Values estimated by a neural network for possibly hypothetical materials (not calculations):

Task: estimate the ML-DFT-r2SCAN result for V2Ba2TeO10 (Pbca, No. 61).
Answer: me* 8.3 mₑ

Q: What does ML-r2SCAN+rVV10 give for Pb2AgGaSe4O14 (P1, No. 1)?
A: The me* is 1.59 mₑ.